# Machine-learning estimates for known or invented materials (not simulated directly)

With ML-DFT-r2SCAN, we obtain for hexagonal Cu<sub>2</sub>La<sub>2</sub>NbSi (space group P-6m2) a predicted band gap of 0.0 eV.
With ML-r²SCAN+rVV10, we obtain for Rb18BeSe4O10 (space group P31m) a predicted band gap of 1.4 eV.
Calculations on trigonal B<sub>6</sub>InNb<sub>5</sub>PS<sub>2</sub> (space group P3m1) with ML-DFT-r2SCAN yield a predicted band gap of 0.0 eV.
Calculations on hexagonal AsCrMo (space group P-62m) with ML-DFT-r2SCAN yield a predicted band gap of 0.0 eV.
With ML-DFT-r2SCAN, we obtain for tetragonal Al<sub>2</sub>BLaOs<sub>2</sub> (space group P4/mmm) a predicted band gap of 0.0 eV.
Calculations on orthorhombic Al<sub>5</sub>CoPdSr (space group Imm2) with ML-DFT-r2SCAN yield a predicted band gap of 0.0 eV.
Calculations on tetragonal CoZn<sub>8</sub> (space group I4/mmm) with ML-DFT-r2SCAN yield a predicted band gap of 0.0 eV.
With ML-DFT-r2SCAN, we obtain for orthorhombic CrGe<sub>3</sub>MnNiTa (space group Imm2) a predicted band gap of 0.0 eV.
Calculations on monoclinic AgCeNaSe<sub>3</sub> (space group P2<sub>1</sub>/m) with ML-r²SCAN+rVV10 yield a predicted band gap of 0.5 eV.
With ML-r²SCAN+rVV10, we obtain for monoclinic AlCs<sub>2</sub>GeIS<sub>4</sub> (space group P2<sub>1</sub>) a predicted band gap of 3.1 eV.
With ML-r²SCAN+rVV10, we obtain for monoclinic Ba<sub>3</sub>Ca<sub>2</sub>Ga<sub>3</sub>IrRu<sub>2</sub>Sr (space group P2/m) a predicted band gap of 0.0 eV.
With ML-DFT-r2SCAN, we obtain for monoclinic Au<sub>27</sub>Ru<sub>26</sub>Y (space group Cm) a predicted band gap of 0.0 eV.